Output of a DFT surrogate for real and hypothetical materials:

ML-HSE06 + spin-orbit coupling predicts that the In$_{0.375}$Al$_{0.625}$As$_{0.375}$Sb$_{0.625}$–AlGaSb (Al content 81.25%) heterointerface on a (001) GaSb substrate has an estimated band gap E$_{g}$ of In$_{0.375}$Al$_{0.625}$As$_{0.375}$Sb$_{0.625}$ of 1.19 eV.
ML-HSE06 + spin-orbit coupling gives the AlGaAs (Al content 6.25%)–Al$_{0.9375}$Ga$_{0.0625}$As$_{0.75}$P$_{0.25}$ heterointerface on a (110) GaAs substrate an estimated band gap E$_{g}$ of Al$_{0.0625}$Ga$_{0.9375}$As of 1.37 eV.
ML-HSE06 + spin-orbit coupling gives Al0.6875Ga0.3125Sb/Al0.875Ga0.125As0.1875Sb0.8125 on In0.1875Ga0.8125Sb(001) an estimated band gap E$_{g}$ of Al$_{0.6875}$Ga$_{0.3125}$Sb of 1.30 eV.
ML-HSE06 + spin-orbit coupling predicts that Cd0.5Mg0.5Te/InSb on MgS0.3125Te0.6875(001) has an estimated band gap E$_{g}$ of Cd$_{0.5}$Mg$_{0.5}$Te of 2.04 eV.
ML-HSE06 + spin-orbit coupling predicts that Si0.09375Ge0.90625/Zn0.5Cd0.5S on AlP(001) has an estimated band gap E$_{g}$ of Si$_{0.09375}$Ge$_{0.90625}$ of 0.74 eV.
ML-HSE06 + spin-orbit coupling predicts that the AlAsP (P content 62.5%)–HgZnS (Hg content 31.25%) heterointerface on a (001) GaAs substrate has an estimated band gap E$_{g}$ of AlAs$_{0.375}$P$_{0.625}$ of 1.90 eV.
ML-HSE06 + spin-orbit coupling gives the InGaAs (In content 18.75%)–In$_{0.375}$Ga$_{0.625}$As$_{0.9375}$Sb$_{0.0625}$ heterointerface on a (001) In$_{0.3125}$Ga$_{0.6875}$As substrate an estimated band gap E$_{g}$ of In$_{0.1875}$Ga$_{0.8125}$As of 0.86 eV.
ML-HSE06 + spin-orbit coupling predicts that the In$_{0.75}$Ga$_{0.25}$As$_{0.375}$P$_{0.625}$–In$_{0.375}$Al$_{0.25}$Ga$_{0.375}$As heterointerface on a (001) InAs$_{0.375}$P$_{0.625}$ substrate has an estimated band gap E$_{g}$ of In$_{0.75}$Ga$_{0.25}$As$_{0.375}$P$_{0.625}$ of 0.90 eV.
ML-HSE06 + spin-orbit coupling gives the InGaP (In content 43.75%)–Ge heterointerface on a (001) ZnTe substrate an estimated band gap E$_{g}$ of In$_{0.4375}$Ga$_{0.5625}$P of 0.78 eV.
ML-HSE06 + spin-orbit coupling gives the InP–Al$_{0.5}$Ga$_{0.5}$As$_{0.5}$Sb$_{0.5}$ heterointerface on a (001) GaAs substrate an estimated band gap E$_{g}$ of InP of 1.41 eV.
ML-HSE06 + spin-orbit coupling gives the InGaAs (In content 75%)–Hg$_{0.6875}$Mg$_{0.3125}$S$_{0.375}$Se$_{0.625}$ heterointerface on a (001) InP substrate an estimated band gap E$_{g}$ of In$_{0.75}$Ga$_{0.25}$As of 0.449 eV.
ML-HSE06 + spin-orbit coupling predicts that the InGaAs (In content 56.25%)–In$_{0.6875}$Al$_{0.3125}$As$_{0.25}$P$_{0.75}$ heterointerface on a (001) AlAs$_{0.6875}$Sb$_{0.3125}$ substrate has an estimated band gap E$_{g}$ of In$_{0.5625}$Ga$_{0.4375}$As of 0.63 eV.
ML-HSE06 + spin-orbit coupling gives Zn0.1875Mg0.8125Se0.9375Te0.0625/AlAs0.5Sb0.5 on InAs(110) an estimated band gap E$_{g}$ of Zn$_{0.1875}$Mg$_{0.8125}$Se$_{0.9375}$Te$_{0.0625}$ of 2.53 eV.
ML-HSE06 + spin-orbit coupling gives Zn0.8125Cd0.1875S0.625Se0.375/Al0.6875Ga0.3125As on GaAs(110) an estimated band gap E$_{g}$ of Zn$_{0.8125}$Cd$_{0.1875}$S$_{0.625}$Se$_{0.375}$ of 2.39 eV.
ML-HSE06 + spin-orbit coupling predicts that the SiGe (Ge content 87.5%)–Si$_{0.6875}$Ge$_{0.1875}$Sn$_{0.125}$ heterointerface on a (001) Si$_{0.53125}$Ge$_{0.46875}$ substrate has an estimated band gap E$_{g}$ of Si$_{0.125}$Ge$_{0.875}$ of 0.75 eV.
ML-HSE06 + spin-orbit coupling gives the GaSb–CdMgSe (Cd content 93.75%) heterointerface on a (001) In$_{0.375}$Al$_{0.625}$Sb substrate an estimated band gap E$_{g}$ of GaSb of 0.298 eV.
ML-HSE06 + spin-orbit coupling predicts that the InGaAs (In content 62.5%)–MgS$_{0.5}$Se$_{0.25}$Te$_{0.25}$ heterointerface on a (001) InAs substrate has an estimated band gap E$_{g}$ of In$_{0.625}$Ga$_{0.375}$As of 0.298 eV.
ML-HSE06 + spin-orbit coupling gives the InSb–In$_{0.8125}$Ga$_{0.1875}$As$_{0.8125}$P$_{0.1875}$ heterointerface on a (001) In$_{0.25}$Ga$_{0.75}$Sb substrate an estimated band gap E$_{g}$ of InSb of 0.132 eV.
ML-HSE06 + spin-orbit coupling gives the Al$_{0.75}$Ga$_{0.25}$As$_{0.75}$Sb$_{0.25}$–Hg$_{0.6875}$Mg$_{0.3125}$S$_{0.9375}$Se$_{0.0625}$ heterointerface on a (110) AlAs substrate an estimated band gap E$_{g}$ of Al$_{0.75}$Ga$_{0.25}$As$_{0.75}$Sb$_{0.25}$ of 1.35 eV.
ML-HSE06 + spin-orbit coupling gives the In$_{0.4375}$Al$_{0.5625}$As$_{0.4375}$P$_{0.5625}$–InP heterointerface on a (001) InP substrate an estimated band gap E$_{g}$ of In$_{0.4375}$Al$_{0.5625}$As$_{0.4375}$P$_{0.5625}$ of 1.77 eV.
ML-HSE06 + spin-orbit coupling gives the CdMgSe (Cd content 31.25%)–ZnMgSe (Zn content 18.75%) heterointerface on a (001) ZnTe substrate an estimated band gap E$_{g}$ of Cd$_{0.3125}$Mg$_{0.6875}$Se of 2.63 eV.
ML-HSE06 + spin-orbit coupling gives the InGaAs (In content 50%)–HgMgSe (Hg content 43.75%) heterointerface on a (001) InP substrate an estimated band gap E$_{g}$ of In$_{0.5}$Ga$_{0.5}$As of 0.65 eV.
ML-HSE06 + spin-orbit coupling predicts that the InGaAs (In content 68.75%)–InAlP (In content 68.75%) heterointerface on a (001) In$_{0.625}$Al$_{0.375}$As substrate has an estimated band gap E$_{g}$ of In$_{0.6875}$Ga$_{0.3125}$As of 0.452 eV.
ML-HSE06 + spin-orbit coupling gives the Si$_{0.4375}$Ge$_{0.5}$Sn$_{0.0625}$–AlGaAs (Al content 50%) heterointerface on a (110) GaAs substrate an estimated band gap E$_{g}$ of Si$_{0.4375}$Ge$_{0.5}$Sn$_{0.0625}$ of 0.84 eV.